Output of a DFT surrogate for known or invented materials (not calculations):

ML-HSE06 hybrid DFT run on ScVWO7 (Cm) finished: electronic permittivity = 3.9
ML-r2SCAN meta-GGA run on Be2AlAsTeS (P-1) finished: electronic permittivity by r2SCAN = 6.5
ML-r2SCAN meta-GGA run on lead magnesium oxide (Pb2MgO6) (P4_2/mnm) finished: electronic permittivity by r2SCAN = 6.7
ML-r2SCAN meta-GGA run on AgAlS2 (silver aluminium sulfide) (P-4m2) finished: electronic permittivity by r2SCAN = 5.3
ML-r2SCAN meta-GGA run on Al4Sb3P (P21) finished: electronic permittivity by r2SCAN = 10
ML-r2SCAN meta-GGA run on KMgBiF6 (Cmcm) finished: electronic permittivity by r2SCAN = 2.4
ML-r2SCAN meta-GGA run on Ba7In2Se6BrCl7 (I4mm) finished: electronic permittivity = 4.1
ML-HSE06, on the structure from r²SCAN run on Sr8Ta14WTcO48 (P312) finished: electronic permittivity = 3.6
ML-HSE06, on the structure from r²SCAN run on C4H8ClN3O (P2_1/c) finished: electronic permittivity in HSE06 = 2.6
ML-HSE06, on the structure from r²SCAN+U+rVV10 run on ZnSO4 (zinc sulphate) (P-1) finished: electronic permittivity = 2.7
ML-r2SCAN meta-GGA run on C8H8Br2O6 (P2_1/c) finished: electronic permittivity by r2SCAN = 3.0
ML-r²SCAN and r²SCAN+rVV10 run on potassium barium scandium chloride (KBaScCl6) (C2/m) finished: electronic permittivity = 2.7
ML-r2SCAN meta-GGA run on Ta6GePb2O18 (P1) finished: electronic permittivity by r2SCAN = 5.1
ML-r2SCAN meta-GGA run on TlAsO3 (P2_1) finished: electronic permittivity = 3.5
ML-HSE06 hybrid DFT run on Cs3PS4 (Pnma) finished: electronic permittivity = 3.4
ML-HSE06, on the structure from r²SCAN+rVV10 run on potassium lanthanum sulfide (KLa5S8) (C2/m) finished: electronic permittivity in HSE06 = 5.1
ML-HSE06 hybrid DFT run on Ca3SbAsSe4O4 (P-1) finished: electronic permittivity = 4.9
ML-r2SCAN meta-GGA run on LiBa2ReN4 (P21/m) finished: electronic permittivity = 5.0
ML-HSE06 hybrid DFT run on mullite-type Al5O6(BO3) finished: electronic permittivity = 2.5
ML-HSE06 hybrid DFT run on ZrSbN3 (P21) finished: electronic permittivity = 6.9
ML-HSE06 hybrid DFT run on NaAgAlF6 (Pnma) finished: electronic permittivity = 2.3
ML-r2SCAN meta-GGA run on potassium indium telluride (KInTe2) (I4/mcm) finished: electronic permittivity by r2SCAN = 6.7
ML-r2SCAN meta-GGA run on Hf7ZrO16 (P1) finished: electronic permittivity = 4.7
ML-r2SCAN meta-GGA run on magnesium tin oxide (MgSnO2) (I4_1/amd) finished: electronic permittivity by r2SCAN = 6.9